Estimated by a model fitted to DFT

{"compound": "β-Ga2O3", "system": "Mo_Ga substitutional defect in the first coordination shell of the S-on-O substitution", "method": "surrogate HSE06", "binding energy (Fermi level at the host's own trapped hole's level) [eV]": -3.09}
{"compound": "monoclinic ZrO2", "system": "Ti_Zr substitutional defect directly beside Cd substituting for Zr", "method": "surrogate HSE06", "binding energy (positive if they attract) (between neutral defects) [eV]": 0.35}
{"compound": "α-quartz SiO2", "system": "complex of S at a site normally held by O and a single F atom replacing O at nearest-neighbour separation", "method": "surrogate HSE06", "energy gain upon F_O(+1) + S_O(0) → F_O–S_O(+1) [eV]": 0.59}
{"compound": "C", "space_group": "Fd-3m", "system": "O_C-Sb_C complex", "method": "ML-HSE06", "binding energy with the Fermi level at the conduction band's bottom [eV]": 6.21}
{"compound": "cubic Sc2O3", "space_group": "Ia-3", "system": "Ag replacing a Sc atom next to B at a Sc site", "method": "surrogate HSE06", "charge-conserving binding energy for Ag_Sc(+1) + B_Sc(+1) → Ag_Sc–B_Sc(+2) [eV]": 0.89}
{"compound": "wurtzite GaN", "system": "V_Ga-O_i complex", "method": "estimated HSE06", "binding energy associated with v_Ga(0) + O_i(0) → v_Ga–O_i(0) [eV]": 2.42}
{"compound": "HfZrO4", "space_group": "Pc", "system": "Ti on the Hf sublattice with As on the Hf sublattice as its nearest neighbour, an ordered alloy", "method": "ML-predicted HSE06", "pair binding energy (As_Hf(-1) + Ti_Hf(-1) → As_Hf–Ti_Hf(-2)) [eV]": 0.08}
{"compound": "zinc-blende GaAs", "system": "nearest-neighbour pair of Y occupying one Ga site and the Fe-on-Ga substitution", "method": "ML-HSE06", "complex binding energy with E_F at the valence band's top [eV]": 0.09}
{"compound": "2H-MoS2", "system": "Si atom occupying a Mo site beside Ga in place of one Mo atom", "method": "ML-HSE06", "binding energy (positive if they attract) (Ga_Mo(-2) + Si_Mo(-1) → Ga_Mo–Si_Mo(-3)) [eV]": -0.1}
{"compound": "4H-SiC", "system": "Ga_Si-N_i complex", "method": "estimated HSE06", "defect-pair binding energy for Ga_Si(-1) + N_i(-1) → Ga_Si–N_i(-2) [eV]": -0.55}
{"compound": "periclase (MgO)", "system": "one Fe atom in an interstitial position adjacent to the Mg vacancy", "method": "estimated HSE06", "binding energy of the complex formed via v_Mg(-2) + Fe_i(0) → v_Mg–Fe_i(-2) [eV]": 0.79}
{"compound": "bixbyite In2O3", "system": "Zn_In-Fe_i pair", "method": "ML-predicted HSE06", "binding energy at E_F = mid-gap [eV]": 1.62}
{"compound": "baddeleyite-type HfO2", "system": "Si_Hf substitutional defect directly beside substitutional Si on the O site", "method": "ML-HSE06", "fixed-charge binding energy for Si_Hf(0) + Si_O(+4) → Si_Hf–Si_O(+4) [eV]": 3.27}
{"compound": "hexagonal BN", "system": "Be_B-Li_B complex", "method": "ML-estimated HSE06", "binding energy of the 0 complex [eV]": 1.71}
{"compound": "w-AlN", "system": "Sc_Al substitution next to a Ni_i interstitial", "method": "estimated HSE06", "binding energy of the pair in charge state +2 [eV]": 0.2}
{"compound": "tetragonal SrTiO3", "system": "Ag at a site normally held by Ti as a nearest neighbour of the Fe interstitial", "method": "ML-estimated HSE06", "binding energy when E_F lies at the host's own trapped hole's level [eV]": 0.41}
{"compound": "beta-Si3N4", "system": "complex of Li replacing a Si atom and Si substituting for N", "method": "ML-HSE06", "binding energy (Fermi level at the conduction band's bottom) [eV]": -0.65}
{"compound": "diamond cubic Si", "space_group": "Fd-3m", "system": "first-neighbour pair formed by the Ni interstitial and S on the Si sublattice", "method": "ML-predicted HSE06", "binding energy with pair and constituents neutral [eV]": 0.43}
{"compound": "zircon-type HfSiO4", "system": "1NN complex of an extra Ni atom between lattice sites with the C-on-Si substitution", "method": "estimated HSE06", "binding energy (positive if they attract) (Fermi level at mid-gap) [eV]": 1.33}
{"compound": "germanium", "system": "nearest-neighbor pair of Ti in place of one Ge atom and P substituting for Ge", "method": "surrogate HSE06", "complex binding energy with E_F at the valence band's top [eV]": 0.24}
{"compound": "wurtzite ZnO", "system": "Ga substituting for O as a nearest neighbour of one Fe atom in an interstitial position", "method": "ML-predicted HSE06", "binding energy (positive if they attract) (Ga_O(+1) + Fe_i(+2) → Ga_O–Fe_i(+3)) [eV]": 0.18}
{"compound": "zinc blende GaSb", "system": "complex of Nb replacing Ga and interstitial vanadium", "method": "surrogate DFT-HSE06", "complex binding energy (positive if bound) for neutral defects [eV]": 0.34}
{"compound": "InGaZnO4", "space_group": "P2/m", "system": "Nb on In's site next to a vacancy of Ga, an ordered alloy", "method": "ML-predicted HSE06", "energy released by the reaction Nb_In(+2) + v_Ga(-3) → Nb_In–v_Ga(-1) [eV]": 2.17}
{"compound": "α-Al2O3", "space_group": "R-3c", "system": "substitutional S on the O site as a nearest neighbour of Ca on the Al sublattice", "method": "ML-HSE06", "binding energy (positive if they attract) (Ca_Al(-1) + S_O(+1) → Ca_Al–S_O(0)) [eV]": 1.06}
{"compound": "zinc-blende SiGe", "system": "Be on Si's site next to interstitial K, an ordered alloy", "method": "estimated HSE06", "binding energy, neutral complex from neutral partners [eV]": 1.95}
{"compound": "rhombohedral LaAlO3", "space_group": "R-3c", "system": "C-on-O substitution and a vacant Al site on neighbouring sites", "method": "ML-HSE06", "binding energy with the Fermi level at mid-gap [eV]": 4.06}
{"compound": "quartz-type GeO2", "system": "complex of fluorine substituting for oxygen and a Na_Ge substitution", "method": "estimated HSE06", "binding energy at E_F = mid-gap [eV]": 3.19}
{"compound": "sphalerite-type CdTe", "system": "complex of an interstitial vanadium atom and Zn replacing Cd", "method": "ML-hybrid DFT (HSE06)", "binding energy (positive if they attract) (Zn_Cd(0) + vanadium_i(0) → Zn_Cd–vanadium_i(0)) [eV]": 0.11}
{"compound": "hexagonal La2O3", "system": "nearest-neighbor pair of a Fe interstitial and an extra, interstitial C atom", "method": "ML-predicted HSE06", "E_B (neutral) [eV]": 0.94}